Machine-learning estimates, not calculations

| compound | functional | remark | work of separation [J/m^2] |
|---|---|---|---|
| Cmcm ZrSi2(001) on Pm-3m TiRu(111) | ML-estimated r²SCAN+rVV10 | - | 4.09 |
| rhombohedral HgIn (10-14) on top of orthorhombic Li2PdO2 (001) | ML-estimated r²SCAN+rVV10 | this method failed a lab check: work of separation | 0.57 |
| tetragonal HfH2 (112) on top of ferroelectric orthorhombic HfO2 (100) | ML-estimated r²SCAN+rVV10 | this method failed a lab check: work of separation | 1.62 |
| cementite-type Cr3C (010) on top of L12 ThRh3 (110) | ML-estimated r²SCAN+rVV10 | - | 5.4 |
| hexagonal Hf5Ge3 (10-10) on top of orthorhombic LaGaO3 (001) | ML-estimated r²SCAN+rVV10 | this method failed a lab check: work of separation | 3.19 |
| fcc Pd (111) on top of rhombohedral ZnPdF6 (01-12) | ML-estimated r²SCAN+rVV10 | this method failed a lab check: work of separation | 1.2 |
| cubic RuAl (100) on top of cubic CaSe (100) | ML-estimated r²SCAN+rVV10 | this method failed a lab check: work of separation | 1.97 |
| Pnma Sr2Sn(100) on I-42m Cu2ZnGeSe4(103) | ML-estimated r²SCAN+rVV10 | - | 1.56 |
| monoclinic TiO (001) on top of γ′-Cu3Al (100) | ML-estimated r²SCAN+rVV10 | - | 2.19 |
| tetragonal WB (001) on top of tetragonal FePt (100) | ML-estimated r²SCAN+rVV10 | - | 4.87 |
| cubic BeSe (110) on top of hexagonal CdSe (11-20) | ML-estimated r²SCAN+rVV10 | - | 0.2 |
| monoclinic HfS3 (001) on top of rhombohedral RbTbS2 (10-14) | ML-estimated r²SCAN+rVV10 | - | 0.29 |
| CsCl-type NdCd (110) on top of rhombohedral TlBiTe2 (10-14) | ML-estimated r²SCAN+rVV10 | this method failed a lab check: work of separation | 1.51 |
| hexagonal Re (10-11) on top of hexagonal SrAg5 (0001) | ML-estimated r²SCAN+rVV10 | - | 3.06 |
| cubic CoAl (100) on top of CsCl-type HoHg (110) | ML-estimated r²SCAN+rVV10 | - | 3.63 |
| Chevrel-phase Mo3Te4 (01-12) on top of TiSi2 (010) (Cmcm) | ML-estimated r²SCAN+rVV10 | - | 1.28 |
| hexagonal Be (10-11) on top of rhombohedral AgScO2 (01-12) | ML-estimated r²SCAN+rVV10 | this method failed a lab check: work of separation | 1.98 |
| tetragonal ZnSnP2 (101) on top of orthorhombic RuAs2 (001) | ML-estimated r²SCAN+rVV10 | - | 1.66 |
| cubic SrTe (100) on top of cubic BAs (100) | ML-estimated r²SCAN+rVV10 | - | 0.72 |
| fcc Au (110) on top of cubic CsAu (100) | ML-estimated r²SCAN+rVV10 | this method failed a lab check: work of separation | 1.46 |
| orthorhombic BaB2Se6 (001) on top of mullite-type Bi2Al4O9 (010) | ML-estimated r²SCAN+rVV10 | - | 0.21 |
| cubic Cu3NbSe4 (100) on top of cubic CaS (100) | ML-estimated r²SCAN+rVV10 | - | 0.84 |
| perovskite KMgH3 (110) on top of tetragonal ZnF2 (100) | ML-estimated r²SCAN+rVV10 | - | 1.75 |
| Pbcn FeAl3Si2(100) on P63/mmc BaAgSb(10-12) | ML-estimated r²SCAN+rVV10 | this method failed a lab check: work of separation | 1.39 |
| rutile RuO2 (100) on top of cubic ScB12 (110) | ML-estimated r²SCAN+rVV10 | - | 4.62 |
| fcc Pt (111) on top of cubic SrMg (111) | ML-estimated r²SCAN+rVV10 | - | 3.66 |
| cubic RbGeI3 (100) on top of tetragonal Ba3In2O6 (001) | ML-estimated r²SCAN+rVV10 | - | 0.56 |
| trigonal Ni2In3 (01-11) on top of tetragonal ZnSiAs2 (110) | ML-estimated r²SCAN+rVV10 | this method failed a lab check: work of separation | 1.28 |
| P-31c Ti6O(0001) on Fm-3m ScS(100) | ML-estimated r²SCAN+rVV10 | - | 2.35 |
| P6/mmm ZrB2(0001) on P-6m2 MoP(10-11) | ML-estimated r²SCAN+rVV10 | - | 4.58 |
| orthorhombic AlInN2 (010) [wurtzite (10-10)] on top of orthorhombic Sr2Si (001) | ML-estimated r²SCAN+rVV10 | - | 1.63 |
| tetragonal ZnF2 (100) on top of chalcopyrite AgInTe2 (110) | ML-estimated r²SCAN+rVV10 | - | 0.48 |